Properties predicted by machine learning for possibly hypothetical materials

ML-r²SCAN predicts that Sc2AgAl3 in P3m1 has a bulk modulus B0 of 92 GPa.

ML-r²SCAN gives a dilute Si solute in body-centered cubic Nb a ΔH_sol (elemental solute reference) of -1.10 eV.

ML-r²SCAN+rVV10 gives Bi₁₃Sb₂ in C2/m a bulk modulus B0 of 35.2 GPa.

ML-r²SCAN with HSE06's shift gives amorphous Si₀.₆₇Na₀.₃₃O₁.₅₁ (remark: a learned potential made the glass; this method failed a lab check) an estimated optical gap E_opt from Tauc extrapolation of 5.92 eV.

ML-r²SCAN with HSE06's shift gives amorphous Ta89Y11 oxide (remark: a learned potential made the glass; this method failed a lab check) an estimated optical gap E_opt from Tauc extrapolation of 4.69 eV.

ML-r²SCAN+rVV10 gives C10H14N2O2S in P-1 a formation energy from the elements of -0.20 eV atom⁻¹.

ML-r²SCAN gives the (10-10) surface of TiNbHgB3 in P-3m1 a surface energy γ of 2.29 J/m2.

ML-r²SCAN+rVV10 gives C2/m SrBi2O4(100) on Ima2 Sr2Ga2O5(100) (remark: this method failed a lab check) a work of separation W_sep of 0.99 J/m2.

ML-HSE06 + spin-orbit coupling predicts that Zn0.1875Mg0.8125Se/Al0.5Ga0.5As0.4375Sb0.5625 on InP(001) (remark: this method failed a lab check) has a conduction band discontinuity ΔEc (positive if higher in Al₀.₅Ga₀.₅As₀.₄₃₇₅Sb₀.₅₆₂₅) of 0.22 eV.

ML-r²SCAN+rVV10 gives the (10-11) surface of ScTi4Te8 in R-3m a surface energy γ of 0.52 J/m2.

an ML model of the study of a defect (r²SCAN+rVV10, against HSE06's band edges) gives Si on Se's site in SrPb4Se5 in P4/mmm (remark: further charges may be stable) an energy of formation of the defect with the Fermi energy at the gap centre, in the growth limit that favours it of 2.41 eV.

ML-RPBE gives the (11-20) surface of Ba3SbO6 in R-3 a ΔE_H (RPBE) of -2.11 eV.

ML-r²SCAN+rVV10 with HSE06 band edges gives Ba₂MgWO₆ (100) contacted by Mo (110) (remark: this method failed a lab check) an n-type barrier height of 0.73 eV.

ML-r²SCAN predicts that V₆NiRh₅ in Immm has a ρ(300 K) of 28.8 uOhm cm.

ML-r²SCAN gives Ta3Sr on amorphous Al2O3 (remark: a learned potential made the glass; this method failed a lab check) a Φm,eff of 3.26 eV.

ML-r²SCAN gives La₃Al₆Ga₃Pt₈Rh₄ in R3̄m an estimated bandgap energy of 0.00 eV.